Crystal, Method, Shortest distance across [Å]
film of LaZn(111) on hexagonal BN(0001), ML-r²SCAN+rVV10, 2.80
film of bcc W(110) on Ca₂Nb₂O₇(110), ML-r²SCAN+rVV10, 1.97